# Output of a DFT surrogate for known or invented materials (not simulated directly)

Cs3IO5 (Cmcm, #63), Cl(O) center by ML-r²SCAN with HSE06 band edges (remark: further charges may be stable) → transition level ε(+1/0) measured from the VBM 1.58 eV
Y3InN2 (P63/mmc) by ML-DFT (PBEsol) → intrinsic resistivity at 300 K 30.4 μΩ cm
amorphous tin magnesium indium oxide (Mg/(Sn+Mg+In) = 0.29, In/(Sn+Mg+In) = 0.14) by ML-r²SCAN+rVV10 (remark: a learned potential made the glass) → Young's modulus 127 GPa
AgScS2 (I-42d), interstitial H, in the growth that favours it most by ML-r²SCAN with HSE06 band edges (remark: further charges may be stable) → E_form (E_F at midgap) 1.58 eV
Mg5ZnGa2 (P63/mmc) by ML-DFT (r2SCAN) → ΔH_f -0.09 eV atom⁻¹
Y2Mg2Se (P6/mmm, #191) by ML-DFT (r2SCAN) → ΔH_f -0.76 eV atom⁻¹
ordered In0.5Sc0.5N (Pmc2_1, #26), neutral V(In) center, In-rich limit by ML-DFT (r2SCAN) → defect formation enthalpy ΔH_f 5.80 eV
La6Si2Te3O19 (C2/c), (110) surface by an ML model of the study of adsorption in HSE06+D4 (starting from r²SCAN's structures) → ΔE_H* (HSE06+D4) 0.21 eV